Machine-learning estimates for materials that may not exist (not simulated directly)

At the ML-DFT-r2SCAN level, largely disordered Pd3Cu on amorphous Al2O3 with 4.5 O/nm² between them (remark: a learned potential made the glass; this method failed a lab check) shows an EWF of 6.14 eV.